C8H10Cl8O4Zn2 (P1) by ML-r2SCAN+rVV10 → E_form -0.67 eV atom⁻¹